Machine-learning estimates, not calculations

Within surrogate r2SCAN+rVV10, δ-NbN (100) deposited on cubic Sc4C3 (100) (remark: this method failed a lab check: work of separation) is found to have an ideal work of separation of 3.28 J/m^2. cubic TaN (100) deposited on tetragonal Zr9S2 (001) was studied in surrogate r2SCAN+rVV10, where its ideal work of separation equals 3.36 J/m^2. Within surrogate r2SCAN+rVV10, F-43m TiPtSn(110) on I-43m Li3NbO4(110) is found to have an ideal work of separation of 1.13 J/m^2. Within surrogate r2SCAN+rVV10, hexagonal Dy (0001) deposited on tetragonal TiAl (101) is found to have an ideal work of separation of 2.74 J/m^2. CrB-type NiB (111) deposited on α-Pt2Si (100) was studied in surrogate r2SCAN+rVV10, where its ideal work of separation equals 2.81 J/m^2. tetragonal Nb5Si3 (101) deposited on MAX-phase V2GaC (0001) was studied in surrogate r2SCAN+rVV10, where its ideal work of separation equals 4.65 J/m^2. anti-ThCr2Si2-type Gd2BiO2 (001) deposited on hexagonal Dy (10-10) was studied in surrogate r2SCAN+rVV10, where its ideal work of separation equals 2.46 J/m^2. Within surrogate r2SCAN+rVV10, hexagonal Cd (10-11) deposited on trigonal Ta2C (10-10) is found to have an ideal work of separation of 3.1 J/m^2. Within surrogate r2SCAN+rVV10, C15 LuIr2 (111) deposited on bcc Ta (111) is found to have an ideal work of separation of 5.25 J/m^2. orthorhombic SnS (100) deposited on cubic ScAuSn (110) was studied in surrogate r2SCAN+rVV10, where its ideal work of separation equals 1.02 J/m^2. Within surrogate r2SCAN+rVV10, Pm-3m TiRu(110) on I-42d AgAlTe2(110) (remark: this method failed a lab check: work of separation) is found to have an ideal work of separation of 2.23 J/m^2. Within surrogate r2SCAN+rVV10, ZrSi2-type HfGe2 (010) deposited on orthorhombic SrZrO3 (010) (remark: this method failed a lab check: work of separation) is found to have an ideal work of separation of 1.41 J/m^2. Within surrogate r2SCAN+rVV10, L12 VIr3 (100) deposited on cubic Cu3Au (111) is found to have an ideal work of separation of 4.25 J/m^2. Within surrogate r2SCAN+rVV10, cubic RuAl (110) deposited on cubic ScF3 (110) (remark: this method failed a lab check: work of separation) is found to have an ideal work of separation of 0.57 J/m^2. F-43m CdS(100) on Fm-3m MgS(100) was studied in surrogate r2SCAN+rVV10, where its ideal work of separation equals 0.43 J/m^2. Within surrogate r2SCAN+rVV10, perovskite Ti3AlC (111) deposited on orthorhombic CaNb2O4 (010) (remark: this method failed a lab check: work of separation) is found to have an ideal work of separation of 1.62 J/m^2. cubic PbSe (100) deposited on SnSe (010) (Cmcm) was studied in surrogate r2SCAN+rVV10, where its ideal work of separation equals 0.48 J/m^2. Within surrogate r2SCAN+rVV10, rhombohedral ZnPdF6 (0001) deposited on orthorhombic PbBr2 (001) is found to have an ideal work of separation of 0.81 J/m^2. Within surrogate r2SCAN+rVV10, orthorhombic Zn2SnO4 (001) [spinel (100)] deposited on cubic PbTiO3 (100) is found to have an ideal work of separation of 1.59 J/m^2. fcc Al (100) deposited on monoclinic NbAs2 (20-1) was studied in surrogate r2SCAN+rVV10, where its ideal work of separation equals 1.9 J/m^2. Within surrogate r2SCAN+rVV10, Fm-3m Cu(100) on P63/mmc MnSb(10-10) is found to have an ideal work of separation of 1.92 J/m^2. Within surrogate r2SCAN+rVV10, Pm-3m LaCd(111) on Pm-3m CuAu3(100) is found to have an ideal work of separation of 3.39 J/m^2. Within surrogate r2SCAN+rVV10, hexagonal Ta2GaC (0001) deposited on cubic YIr2 (110) is found to have an ideal work of separation of 5.32 J/m^2. Within surrogate r2SCAN+rVV10, the AlPO4 (10−12)/Fe (110) interface (remark: this method failed a lab check: a work of adhesion's change between two substrates) is found to have an ideal work of separation of 1.43 J/m^2. Within surrogate r2SCAN+rVV10, B2 HoMg (100) deposited on orthorhombic Ti6Ge5 (010) is found to have an ideal work of separation of 2.71 J/m^2. Within surrogate r2SCAN+rVV10, I4/mcm Ta5Si3(101) on R-3c Cr2O3(01-12) (remark: this method failed a lab check: work of separation) is found to have an ideal work of separation of 2.8 J/m^2. orthorhombic Nb3B4 (001) deposited on rhombohedral CuRhO2 (10-14) was studied in surrogate r2SCAN+rVV10 (remark: this method failed a lab check: work of separation), where its ideal work of separation equals 4.34 J/m^2. Within surrogate r2SCAN+rVV10, P-3m1 PdTe2(0001) on P63/mmc MoSe2(0001) (remark: this method failed a lab check: work of separation) is found to have an ideal work of separation of 0.33 J/m^2. Within surrogate r2SCAN+rVV10, hexagonal Ti2GaC (10-10) deposited on orthorhombic Co2Si (101) is found to have an ideal work of separation of 3.06 J/m^2. Within surrogate r2SCAN+rVV10, tetragonal Ti2N (110) deposited on rhombohedral Pt3Te4 (0001) is found to have an ideal work of separation of 2.63 J/m^2. Within surrogate r2SCAN+rVV10, orthorhombic NiGe (101) deposited on cubic ZnSe (111)A (remark: this method failed a lab check: work of separation) is found to have an ideal work of separation of 0.97 J/m^2. cubic TaN (100) deposited on hexagonal TiSe (10-10) was studied in surrogate r2SCAN+rVV10, where its ideal work of separation equals 1.17 J/m^2.